Estimates, from a fitted model

Table. ML-estimated band gap [eV].
InBaBO3F2: 4.75
Nb3Cl1.75F5.25: 1.41
Ag0.2Li0.8I: 4.62
rhombohedral DyRbSe2 [No. 166]: 3.06
K3Bi2Cl1.35Br7.65: 2.59
Mg0.9OSn0.1: 5.93
LuCe0.03Tb0.97GeO4: 3.51
Ag2K4TeO6: 2.37